Estimates, from a fitted model

For each compound: ML-estimated Debye θ [K]; ML-estimated enthalpy of formation [eV/atom]; ML-estimated modulus of rigidity [GPa]
Sr₂Cr₃(PO)₂ is 370 -1.61 59
Ba₀.₅Cr₂Hg₀.₅S₄ is 270 -1.05 33.6
Bi1.11Sb0.89Rh3.5S2 is 224 -0.46 40.6
CdTiNi₂Sb₂ (F4̄3m, No. 216) is 299 -0.47 46.7
Na₃Cu₂SbO₆ is 445 -1.55 48.6
Si₃Co₂Er₂ is 398 -0.77 73
YbB2Rh2 is 316 -0.70 62
Y0.5Zr0.5 is 251 -0.08 28.8
Y2Zr2O7 is 582 -3.84 92
NaCuVO₄ is 429 -1.96 35.0
GaLi₂Pd₃ is 275 -0.60 38.1
S0.1Te0.9 (P3121) is 152 -0.01 15.9
ErP₇Cu₃ is 407 -0.46 56
Cu0.53Fe0.5292V0.0108Cr2.05Se4 is 272 -0.64 31.4
EuNiSb (P6₃/mmc, No. 194) is 226 -0.85 34.1
Fe₀.₉₅Mn₀.₀₅ is 461 0.02 80